formula & theory & remark & gate electrode EWF [eV] \\
\hline
crystalline Ru$_{3}$Zr–amorphous hafnium oxide interface & ML-r²SCAN & a learned potential made the glass; this method failed a lab check & 4.1 \\
AlMo–amorphous hafnium oxide interface & ML-r²SCAN & a learned potential made the glass; this method failed a lab check & 3.6 \\
largely disordered YNi–amorphous hafnium oxide interface & ML-r²SCAN & a learned potential made the glass; this method failed a lab check & 3.4 \\
crystalline Ru$_{3}$Al–amorphous alumina interface, interfacial oxygen 7 nm⁻² & ML-r²SCAN & a learned potential made the glass; this method failed a lab check & 5.3 \\
Ti$_{3}$Sb–amorphous hafnium oxide interface & ML-r²SCAN & a learned potential made the glass; this method failed a lab check & 3.5 \\
crystalline VCu–amorphous alumina interface, interfacial oxygen 7 nm⁻² & ML-r²SCAN & a learned potential made the glass; this method failed a lab check & 4.7 \\
AlMo–amorphous alumina interface & ML-r²SCAN & a learned potential made the glass; this method failed a lab check & 3.8 \\
largely disordered Al$_{3}$Ir–amorphous alumina interface & ML-r²SCAN & a learned potential made the glass; this method failed a lab check & 3.6 \\